Estimates from a network trained on simulations for materials that may not exist (not simulated directly)

Within ML-r2SCAN+rVV10, the (201) surface of Na5InBr6 (C2/m) is found to have a surface energy of 0.28 J m-2.
Znᵢ in CaMnZnP₂ (calcium manganese zinc phosphide) (P2₁/c) was studied in ML-HSE (remark: further charges may be stable), where its (+1/0) charge transition level above the VBM equals 0.96 eV.